Provenance: each value below was estimated by a machine-learned model emulating the named method, and none was calculated or measured. Some random noise has been added.

Checked the estimated HSE06 neutral-pair binding energy (positive when the pair is more stable than its separate neutral parts) for a complex of one Cl atom in place of a host C atom and an interstitial Ru atom at nearest-neighbour separation in SiC (P63mc) and got about 2.24 eV.
As for a single Cl interstitial immediately neighbouring an interstitial Zr atom in Sc2O3 (Ia-3) (remark: all defects neutral), the defect-defect binding energy with estimated HSE06 comes out at about 4.81 eV.
The estimated HSE06 data give the binding energy (separated minus paired, all defects neutral) for Cd substituting for B directly beside the vanadium interstitial in cubic BN as about 4.9 eV.
Estimated HSE06 predicts the defect-pair binding energy (all species neutral, positive for attraction) for an interstitial Cr atom directly beside substitutional Fe on the Si site in SiO2 (P3221) to be 6.71 eV.
Estimated HSE06 complex binding energy (sum of the two neutral formation energies minus that of the neutral pair) for the nearest-neighbour pair of the Na_Zn substitutional defect and an empty Te lattice site in zinc-blende ZnTe: 2.6 eV.
Within the estimated HSE06 approximation, the neutral-pair binding energy for the V_C defect directly beside Ni substituting for Si in 4H-SiC takes the value 4.1 eV.
Estimated HSE06 puts the binding energy for one H atom in an interstitial position in the first coordination shell of Bi on the O sublattice in In2O3 (Ia-3) (remark: all defects neutral) at 0.3 eV.
Estimated HSE06 puts the binding energy for monolayer MoTe2 with the P_Mo substitutional defect sitting right next to the H adatom (remark: all defects neutral) at 1.8 eV.
[estimated HSE06] The pair binding strength (energy by which the neutral pair lies below its separate neutral constituents) for a single Hf atom replacing Ti immediately neighbouring interstitial Zr in tetragonal SrTiO3 is about 0.7 eV.
For a pair of adjacent defects in bulk hexagonal BN comprising Ni at a site normally held by B and an extra vanadium atom between lattice sites, the pair dissociation energy (energy needed to split the neutral pair into isolated neutral defects) expected from estimated HSE06 is 1.88 eV.
The estimated HSE06 data give the pairing energy (isolated neutral defects minus neutral pair, positive if bound) for a complex of substitutional Ag and substitutional Nb on the C site at nearest-neighbour separation in C as 3.3 eV.
The estimated HSE06 prediction for the binding energy (energy released when two neutral defects form a neutral pair) of substitutional Cu on the Sn site adjacent to a vacancy left by a missing O atom in litharge-type SnO is about 1.69 eV.
Turning to a complex of vanadium substituting for Si and the Ni_Si substitutional defect at nearest-neighbour separation in 4H-SiC (remark: all defects neutral), the estimated HSE06 binding energy amounts to 3.0 eV.
Estimated HSE06 puts the neutral-pair binding energy (positive when the pair is more stable than its separate neutral parts) for interstitial Nb and one Zr atom in an interstitial position side by side in Si2N2O at about 1.68 eV.
The estimated HSE06 data give the binding energy (neutral pair relative to its separate neutral parts, positive if bound) for Si on the As sublattice paired with Co occupying one Ga site at nearest-neighbour distance in InGaAs2 as 0.4 eV.
